KSmP₄O₁₂ (#4) by ML-r²SCAN -> minimum lattice contribution to the thermal conductivity 1.2 W m⁻¹ K⁻¹
CaCd₂Hg₂P₂S₉ (#82) by ML-r2SCAN+rVV10 -> minimum lattice contribution to the thermal conductivity 0.44 W m⁻¹ K⁻¹
Sr₂CaLaS₄ (#10) by ML-r2SCAN+rVV10 (remark: probably metallic, and in good metals electrons carry most of the heat) -> minimum lattice contribution to the thermal conductivity 0.75 W m⁻¹ K⁻¹
Y6Bi4Sb3S9 (P6/mmm) by ML-r²SCAN (remark: probably metallic, and in good metals electrons carry most of the heat) -> minimum lattice contribution to the thermal conductivity 0.54 W m⁻¹ K⁻¹
B9S8 (P1) by ML-r²SCAN -> minimum lattice contribution to the thermal conductivity 1.1 W m⁻¹ K⁻¹
AgBiSnS₃ (#11) by ML-r2SCAN+rVV10 -> minimum lattice contribution to the thermal conductivity 0.40 W m⁻¹ K⁻¹
Mn2FeTeO6 (P1) by ML-r2SCAN+U -> minimum lattice contribution to the thermal conductivity 1.4 W m⁻¹ K⁻¹
La12TaCo6 (Im-3) by ML-r²SCAN (remark: probably metallic, and in good metals electrons carry most of the heat) -> minimum lattice contribution to the thermal conductivity 0.33 W m⁻¹ K⁻¹